Estimates, from a fitted model

# ML-estimated shear modulus [GPa]; ML-estimated bulk modulus K [GPa]; ML-estimated average volume per atom [Å³/atom]; ML-estimated CTE [ppm/K]
TbSi2C2 90 136 13.01 8.3
Zr3Ge0.33Si0.67C2 120 166 14.92 8.1
Nb<sub>0.9</sub>Zr<sub>0.1</sub>C<sub>0.964</sub> 200 289 11.30 7.4
Ce<sub>0.31</sub>Y<sub>0.69</sub>B<sub>6</sub> 100 173 9.82 5.6
Nd<sub>2</sub>SrFe<sub>2</sub>O<sub>7</sub> (I4/mmm) 74 156 12.75 10.3
CuC<sub>2</sub> 44 85 11.90 13.4
Ti<sub>0.9</sub>Ge<sub>0.1</sub>O<sub>2</sub> 80 197 10.87 7.7
MgSnO3 90 163 11.13 8.0
MnTi3C 90 160 13.66 8.9
P<sub>0.94</sub>As<sub>0.06</sub> 21 25.1 20.4 10.4
Eu<sub>3</sub>Ge<sub>2</sub> 24 39.2 29.5 18.2
NbBMo 170 276 12.70 6.2
BaCuSb (P6<sub>3</sub>/mmc) 31 49.0 28.8 15.4
BeMnV 90 147 11.21 11.3
Mg<sub>1.99</sub>Be<sub>0.01</sub>Si<sub>0.44</sub>Sn<sub>0.55</sub>Bi<sub>0.01</sub> 39 47.3 23.8 14.6
Cs<sub>2</sub>F<sub>8</sub>S 4.0 10.8 19.20 37.1